A fitted model's guesses for possibly hypothetical materials.

ML-r2SCAN+rVV10 with HSE06 band edges predicts that Sb vacancy in Ba2GeSb4S10 [P42/mbc] (in the growth that favours it most) (remark: further charges may be stable) has a formation energy with the Fermi level at midgap of 0.9 eV.

ML-r2SCAN predicts that trigonal LiNb10CuIr2Pt [P-3m1] has a G-modulus of 84 GPa.

ML-r2SCAN gives Zn5Co2Cu5Ni3Sn5 [Cmcm] a plasma energy ħω_p of 4.0 eV.

ML-r2SCAN with HSE06 band edges predicts that VP in contact with Si(100) (remark: this method failed a lab check) has an n-type Schottky barrier of 0.5 eV.

ML-r2SCAN gives monoclinic Be2B2O5 [Cc] (temperature: 300 K) an isotopically pure lattice thermal conductivity of 81 W/(m K).

ML-r2SCAN gives the (111) orthorhombic intermetallic Y5Zn2In surface [Pmmn] an E_vac − EF of 3.1 eV.

ML-r2SCAN gives the (401) orthorhombic LaBiO2S surface [Cmcm] a surface formation energy of 0.7 J m⁻².

ML-r2SCAN predicts that W0.67Ge0.05B0.28 metallic glass (remark: a learned potential made the glass) has a volumetric mass density of 16.2 g/cm^3.

an ML model of a dielectric-dependent hybrid with spin–orbit coupling predicts that a PbSnO3/SrxPb1−xSnO3 (x = 0.5) heterostructure, coherently strained to (001)-oriented Ba0.5Sr0.5Hf0.25Sn0.75O3 (remark: this method failed a lab check) has a valence band offset ΔEv (positive if lower in Sr0.5Pb0.5SnO3) of 0.1 eV.

ML-RPBE predicts that the (01-12) trigonal intermetallic Y4Cd7CuAg surface [P-3m1] has an adsorption energy of OH calculated with the RPBE functional of -1.9 eV.

ML-r2SCAN gives Mn solute in hcp Co at 500 K a free energy of solute segregation to grain boundaries of -0.2 eV.

ML-r2SCAN gives amorphous SiO2/HfO2 with an oxide layer of 75% La and 25% Sr (remark: a learned potential made the glass; this method failed a lab check; the HfO2 is largely crystalline) a Vt shift of -0.82 V.

ML-r2SCAN gives amorphous Si91Sb5Mg4 oxynitride with 33% N (remark: a learned potential made the glass) a ΔEf of -2.2 eV per atom.

ML-r2SCAN+rVV10 with HSE06 band edges gives the Fe(110)–1L MoTe2 interface (remark: this method failed a lab check) an n-type Schottky barrier of 0.7 eV.

an ML model of the study of adsorption in HSE06+D4 (starting from r2SCAN's structures) gives the (10-1) surface of monoclinic sodium palladium protactinium sulfide (Na2Pd2PaS4) [C2/m] a N* adsorption energy ΔE_ads (hybrid DFT, HSE06+D4) of 1.0 eV.

ML-r2SCAN predicts that tetragonal Y4Ta2Cu9Ni3Rh12 [P-4m2] has a plasma energy ħω_p of 3.0 eV.

ML-r2SCAN+rVV10 predicts that a-Si0.7Te0.3O2 (remark: a learned potential made the glass) has a volumetric mass density of 3.4 g/cm^3.

ML-r2SCAN gives the (0001) surface of rhombohedral barium hafnium iridium oxide (Ba4HfIr3O12) [R-3m] an E_vac − EF of 3.1 eV.

ML-r2SCAN+rVV10 predicts that monoclinic FrSr2AlBi2F14 [P2_1] has an isotope-pure κph at T = 300 K, averaged over directions (BTE, r2SCAN) of 0.8 W/(m K).

ML-r2SCAN gives hexagonal lanthanum manganese cesium sulfide (La3MnCsS7) [P6_3] (temperature: 300 K) an isotopically pure lattice thermal conductivity of 1.2 W/(m K).

ML-r2SCAN+rVV10 predicts that Fm-3m HfN(100) on Ia-3 Y2O3(110) (remark: this method failed a lab check) has an ideal work of separation of 1.5 J m⁻².

ML-r2SCAN+rVV10 predicts that the (110) surface of MgZnSe2 [Pmn21] has a valence band maximum below the vacuum level of 6.3 eV.

ML-r2SCAN gives orthorhombic iridium silicide (Ir8Si) [Cmmm] a predicted band gap of 0.0 eV.

ML-r2SCAN+rVV10 with HSE06 band edges gives Fm-3m GeTe(100) contacted by R-3m HgIn(01-12) (remark: this method failed a lab check) an n-type Schottky barrier of 0.2 eV.